Properties predicted by machine learning for possibly hypothetical materials (not first-principles results).

Q: What does ML-r²SCAN give for the Ta host with Cd solute at T = 550 K?
A: The Gibbs energy of GB segregation is -0.4 eV.

Q: What does ML-r²SCAN give for the Rh host with Sn solute at T = 550 K?
A: The Gibbs energy of GB segregation is -0.5 eV.

Q: What does ML-r²SCAN give for the Al host with S solute at T = 550 K?
A: The Gibbs energy of GB segregation is -1.1 eV.

Task: estimate the ML-r²SCAN result for Co in hcp Co at 600 K.
Answer: Gibbs energy of GB segregation -0.1 eV